Approximate values: calculated results with some random noise added.

Using approximate PBE0, we find that the metastable (+/2+) level relative to the valence band maximum for a N_O center in hexagonal La2O3 (No. 164) (remark: the host may rearrange around N_O(+2)) is about 2.58 eV.
Approximate r²SCAN+rVV10 with HSE06 band edges predicts the VBO (bottom layer − the top layer) for the PtSTe/W0.25Mo0.75Se2 vdW heterojunction (remark: this method failed a lab check: barrier for holes) to be about -0.31 eV.
The predicted energy to transfer the dopant from the InP interior to the interface for the Cd-for-Ga or Cd-for-In substitution at the heterointerface of In0.5Ga0.5As on (001)-oriented InP (0.72 × 10¹⁴ atoms per square centimeter), using approximate r2SCAN meta-GGA, is -0.25 eV.
Note that the approximate r²SCAN (VASP, unrelaxed, cells: 4) electron barrier height shift for sample 5 of the contact of amorphous Ti0.50Si0.50 on silicon with Si replaced by B at plane 5, site 2 (4 Si neighbours) is 1.03 eV.
If approximate r²SCAN+rVV10 with HSE06 band edges is used for the SnSe/ZnPS3 vdW heterojunction (remark: this method failed a lab check: barrier for holes), the resulting VBO (bottom layer − the top layer) is -2.28 eV.
Note that the approximate r2SCAN meta-GGA energy change on moving the impurity from bulk germanium to the interface for Si0.5Ge0.5 on Ge(001) with a substitutional P impurity (Ge or Si site) at the interface (0.78 × 10¹⁴ atoms per square centimeter) (remark: the alloy is an ordered stand-in) is -0.2 eV.
Entry for sample 19 of the contact of amorphous Ti0.50Si0.50 on silicon with Si replaced by B at plane 3, site 1 (4 Si neighbours): approximate r²SCAN (Ansatz, unrelaxed) segregation energy E_seg from the bulk = -0.55 eV.
Approximate r2SCAN meta-GGA predicts the GB segregation energy at the energetically preferred site for a solid solution of vanadium in aluminum at a temperature of 850 K to be about -0.1 eV.
Based on approximate r2SCAN meta-GGA, the unrelaxed interfacial separation energy per unit area for the amorphous HfO2–largely disordered Hf3Os interface, interfacial oxygen 2 nm⁻² (remark: a learned potential made the glass) is estimated at 4.02 J m⁻².
In the case of the WSeTe/PdS2 vdW heterojunction (remark: this method failed a lab check: barrier for holes), the VBO (bottom layer − the top layer) from approximate r²SCAN+rVV10 with HSE06 band edges is -1.10 eV.
For O_As at the Al0.25Ga0.75As/GaAs(001) interface (1.56 × 10¹⁴ atoms per square centimeter), the energy for As-site substitution in the GaAs interior with respect to the main interfacial site at the approximate r2SCAN meta-GGA level of theory is 0.5 eV.
When a Be_B-v_N pair in h-BN is treated with approximate PBE0, the (−/0) level relative to the valence band maximum is about 4.68 eV.
System: the Si0.75Ge0.25/Si(110) interface containing Na interstitials (1.19 × 10¹⁴ atoms per square centimeter) (remark: the alloy is an ordered stand-in); functional: approximate r2SCAN meta-GGA; energy to transfer the dopant from the Si0.75Ge0.25 interior to the interface: 0.02 eV.
As for copper diffusing interstitially in Si (charge state +1), the 3D migration energy barrier E_m with approximate HSE06 hybrid DFT comes out at about 0.05 eV.
